ML estimates for possibly hypothetical materials:

Calculations on β-Al0.25In0.25Ga1.5O3/β-Al1.5In0.25Ga0.25O3 on β-Al0.5In0.25Ga1.25O3(010) with an ML model of a dielectric-dependent hybrid with spin–orbit coupling (remark: this method failed a lab check) yield a conduction band offset of β-Al1.5In0.25Ga0.25O3 with respect to β-Al0.25In0.25Ga1.5O3 of 0.96 eV.
Calculations on a PbZr0.25Sn0.75O3/Ba0.5Pb0.5TiO3 heterostructure, (001) orientation, at the in-plane lattice constant of SrTiO3 with an ML model of a dielectric-dependent hybrid with spin–orbit coupling (remark: this method failed a lab check) yield a conduction band offset of Ba0.5Pb0.5TiO3 with respect to PbZr0.25Sn0.75O3 of -0.55 eV.
Calculations on a KNbO3/Ba0.5Ca0.5Zr0.25Hf0.75O3 heterostructure, (001) orientation, at the in-plane lattice constant of KTa0.75Nb0.25O3 with an ML model of a dielectric-dependent hybrid with spin–orbit coupling (remark: this method failed a lab check) yield a conduction band offset of Ba0.5Ca0.5Zr0.25Hf0.75O3 with respect to KNbO3 of 2.63 eV.
With an ML model of a dielectric-dependent hybrid with spin–orbit coupling, we obtain for a β-Al0.75Sc0.25GaO3/β-Al0.25In0.25Ga1.5O3 heterostructure, (001) orientation, at the in-plane lattice constant of β-Ga2O3 (remark: this method failed a lab check) a conduction band offset of β-Al0.25In0.25Ga1.5O3 with respect to β-Al0.75Sc0.25GaO3 of -0.87 eV.
Calculations on β-In0.25Ga1.75O3/β-Al0.75Ga1.25O3 on β-Al0.25In0.25Ga1.5O3(010) with an ML model of a dielectric-dependent hybrid with spin–orbit coupling (remark: this method failed a lab check) yield a conduction band offset of β-Al0.75Ga1.25O3 with respect to β-In0.25Ga1.75O3 of 0.94 eV.
Calculations on a LaAl0.25Sc0.75O3/PbHfO3 heterostructure, (001) orientation, at the in-plane lattice constant of Ba0.5Sr0.5TiO3 with an ML model of a dielectric-dependent hybrid with spin–orbit coupling (remark: this method failed a lab check) yield a conduction band offset of PbHfO3 with respect to LaAl0.25Sc0.75O3 of -2.52 eV.
Calculations on a BaSn0.5Ge0.5O3/SrSnO3 heterostructure, (001) orientation, at the in-plane lattice constant of Ba0.5Pb0.5SnO3 with an ML model of a dielectric-dependent hybrid with spin–orbit coupling (remark: this method failed a lab check) yield a conduction band offset of SrSnO3 with respect to BaSn0.5Ge0.5O3 of 1.78 eV.
With an ML model of a dielectric-dependent hybrid with spin–orbit coupling, we obtain for a β-AlGaO3/β-AlIn0.25Ga0.75O3 heterostructure, (010) orientation, at the in-plane lattice constant of β-AlGaO3 (remark: this method failed a lab check) a conduction band offset of β-AlIn0.25Ga0.75O3 with respect to β-AlGaO3 of -0.57 eV.
With an ML model of a dielectric-dependent hybrid with spin–orbit coupling, we obtain for a K0.5Na0.5NbO3/AgNbO3 heterostructure, (001) orientation, at the in-plane lattice constant of La0.5Y0.5Ga0.25Sc0.75O3 (remark: this method failed a lab check) a conduction band offset of AgNbO3 with respect to K0.5Na0.5NbO3 of -0.06 eV.
Calculations on a LaGaO3/AgTaO3 heterostructure, (001) orientation, at the in-plane lattice constant of PbSnO3 with an ML model of a dielectric-dependent hybrid with spin–orbit coupling (remark: this method failed a lab check) yield a conduction band offset of AgTaO3 with respect to LaGaO3 of -1.45 eV.
With an ML model of a dielectric-dependent hybrid with spin–orbit coupling, we obtain for LaAlO3/La0.5Y0.5AlO3 on KNb0.5Sb0.5O3(001) (remark: this method failed a lab check) a conduction band offset of La0.5Y0.5AlO3 with respect to LaAlO3 of 1.00 eV.
Calculations on Sr0.5Pb0.5Sn0.75Ti0.25O3/Sr0.5Pb0.5TiO3 on Y0.5Bi0.5ScO3(001) with an ML model of a dielectric-dependent hybrid with spin–orbit coupling (remark: this method failed a lab check) yield a conduction band offset of Sr0.5Pb0.5TiO3 with respect to Sr0.5Pb0.5Sn0.75Ti0.25O3 of -1.03 eV.
With an ML model of a dielectric-dependent hybrid with spin–orbit coupling, we obtain for a PbSnO3/SrTiO3 heterostructure, (001) orientation, at the in-plane lattice constant of AgTaO3 (remark: this method failed a lab check) a conduction band offset of SrTiO3 with respect to PbSnO3 of -0.08 eV.
Calculations on a PbZr0.75Ti0.25O3/SrZrO3 heterostructure, (001) orientation, at the in-plane lattice constant of LaSc0.5In0.5O3 with an ML model of a dielectric-dependent hybrid with spin–orbit coupling (remark: this method failed a lab check) yield a conduction band offset of SrZrO3 with respect to PbZr0.75Ti0.25O3 of 1.38 eV.
With an ML model of a dielectric-dependent hybrid with spin–orbit coupling, we obtain for YInO3/CaHfO3 on SrTiO3(001) (remark: this method failed a lab check) a conduction band offset of CaHfO3 with respect to YInO3 of 1.15 eV.
Calculations on a β-Al0.75In0.25GaO3/β-Al1.25In0.25Ga0.5O3 heterostructure, (010) orientation, at the in-plane lattice constant of β-Al0.25Ga1.75O3 with an ML model of a dielectric-dependent hybrid with spin–orbit coupling (remark: this method failed a lab check) yield a conduction band offset of β-Al1.25In0.25Ga0.5O3 with respect to β-Al0.75In0.25GaO3 of 0.24 eV.
Calculations on Ba0.5Pb0.5Hf0.75Ti0.25O3/SrSnO3 on BaSnO3(001) with an ML model of a dielectric-dependent hybrid with spin–orbit coupling (remark: this method failed a lab check) yield a conduction band offset of SrSnO3 with respect to Ba0.5Pb0.5Hf0.75Ti0.25O3 of -0.87 eV.
Calculations on a NaTa0.25Sb0.75O3/CaSnO3 heterostructure, (001) orientation, at the in-plane lattice constant of SrTiO3 with an ML model of a dielectric-dependent hybrid with spin–orbit coupling (remark: this method failed a lab check) yield a conduction band offset of CaSnO3 with respect to NaTa0.25Sb0.75O3 of 0.80 eV.
Calculations on a β-Al0.5Ga1.5O3/β-Al1.25Ga0.75O3 heterostructure, (−201) orientation, at the in-plane lattice constant of β-Ga2O3 with an ML model of a dielectric-dependent hybrid with spin–orbit coupling (remark: this method failed a lab check) yield a conduction band offset of β-Al1.25Ga0.75O3 with respect to β-Al0.5Ga1.5O3 of 0.69 eV.
With an ML model of a dielectric-dependent hybrid with spin–orbit coupling, we obtain for a PbTiO3/YScO3 heterostructure, (001) orientation, at the in-plane lattice constant of KTaO3 (remark: this method failed a lab check) a conduction band offset of YScO3 with respect to PbTiO3 of 3.18 eV.
Calculations on a Ba0.5Pb0.5Hf0.5Sn0.5O3/KTaO3 heterostructure, (001) orientation, at the in-plane lattice constant of KTa0.25Nb0.75O3 with an ML model of a dielectric-dependent hybrid with spin–orbit coupling (remark: this method failed a lab check) yield a conduction band offset of KTaO3 with respect to Ba0.5Pb0.5Hf0.5Sn0.5O3 of -0.99 eV.
Calculations on a β-AlGaO3/β-In0.25Ga1.75O3 heterostructure, (−201) orientation, at the in-plane lattice constant of β-Al0.25Ga1.75O3 with an ML model of a dielectric-dependent hybrid with spin–orbit coupling (remark: this method failed a lab check) yield a conduction band offset of β-In0.25Ga1.75O3 with respect to β-AlGaO3 of -0.93 eV.
With an ML model of a dielectric-dependent hybrid with spin–orbit coupling, we obtain for a NaTa0.25Sb0.75O3/LaGaO3 heterostructure, (001) orientation, at the in-plane lattice constant of Ba0.5Sr0.5Zr0.75Hf0.25O3 (remark: this method failed a lab check) a conduction band offset of LaGaO3 with respect to NaTa0.25Sb0.75O3 of 2.29 eV.
Calculations on a BiInO3/Y0.5Bi0.5ScO3 heterostructure, (001) orientation, at the in-plane lattice constant of BaHf0.25Ti0.75O3 with an ML model of a dielectric-dependent hybrid with spin–orbit coupling (remark: this method failed a lab check) yield a conduction band offset of Y0.5Bi0.5ScO3 with respect to BiInO3 of 0.74 eV.
Calculations on K0.5Na0.5NbO3/PbTiO3 on NaNbO3(001) with an ML model of a dielectric-dependent hybrid with spin–orbit coupling (remark: this method failed a lab check) yield a conduction band offset of PbTiO3 with respect to K0.5Na0.5NbO3 of 0.45 eV.
Calculations on a β-Al0.5In0.5GaO3/β-AlIn0.5Ga0.5O3 heterostructure, (010) orientation, at the in-plane lattice constant of β-Al0.75Ga1.25O3 with an ML model of a dielectric-dependent hybrid with spin–orbit coupling (remark: this method failed a lab check) yield a conduction band offset of β-AlIn0.5Ga0.5O3 with respect to β-Al0.5In0.5GaO3 of 0.15 eV.
With an ML model of a dielectric-dependent hybrid with spin–orbit coupling, we obtain for a β-Al1.5Ga0.5O3/β-AlGaO3 heterostructure, (−201) orientation, at the in-plane lattice constant of β-Ga2O3 (remark: this method failed a lab check) a conduction band offset of β-AlGaO3 with respect to β-Al1.5Ga0.5O3 of -0.38 eV.
Calculations on a β-Al1.25In0.25Ga0.5O3/β-Al1.5Ga0.5O3 heterostructure, (010) orientation, at the in-plane lattice constant of β-Ga2O3 with an ML model of a dielectric-dependent hybrid with spin–orbit coupling (remark: this method failed a lab check) yield a conduction band offset of β-Al1.5Ga0.5O3 with respect to β-Al1.25In0.25Ga0.5O3 of 0.72 eV.
Calculations on a PbZr0.75Sn0.25O3/K0.5Ag0.5Nb0.75Sb0.25O3 heterostructure, (001) orientation, at the in-plane lattice constant of GdScO3 with an ML model of a dielectric-dependent hybrid with spin–orbit coupling (remark: this method failed a lab check) yield a conduction band offset of K0.5Ag0.5Nb0.75Sb0.25O3 with respect to PbZr0.75Sn0.25O3 of -0.97 eV.
With an ML model of a dielectric-dependent hybrid with spin–orbit coupling, we obtain for a Sr0.5Pb0.5Hf0.5Ge0.5O3/NaSbO3 heterostructure, (001) orientation, at the in-plane lattice constant of Ba0.5Pb0.5ZrO3 (remark: this method failed a lab check) a conduction band offset of NaSbO3 with respect to Sr0.5Pb0.5Hf0.5Ge0.5O3 of -2.95 eV.
With an ML model of a dielectric-dependent hybrid with spin–orbit coupling, we obtain for SrTiO3/Ba0.5Pb0.5TiO3 on La0.5Bi0.5Ga0.75Sc0.25O3(001) (remark: this method failed a lab check) a conduction band offset of Ba0.5Pb0.5TiO3 with respect to SrTiO3 of -0.21 eV.
With an ML model of a dielectric-dependent hybrid with spin–orbit coupling, we obtain for a SrSn0.25Ti0.75O3/Ba0.5Pb0.5TiO3 heterostructure, (001) orientation, at the in-plane lattice constant of Sr0.5Pb0.5Zr0.5Ti0.5O3 (remark: this method failed a lab check) a conduction band offset of Ba0.5Pb0.5TiO3 with respect to SrSn0.25Ti0.75O3 of -0.28 eV.